# Machine-learning estimates for possibly hypothetical materials

We ran ML-r2SCAN meta-GGA on technetium dioxide(100) surface in Pbca and found that its IP is 5.54 eV.
When cesium metatitanate(101) surface in P2_1/m is calculated with ML-r2SCAN meta-GGA, the IP is 3.74 eV.
When GaAlO3(010) surface in Pna2_1 is calculated with ML-r2SCAN meta-GGA, the IP is 7.34 eV.
When the (001) surface of InAlCl4 in Pnma is calculated with ML-r2SCAN+rVV10, the IP is 7.19 eV.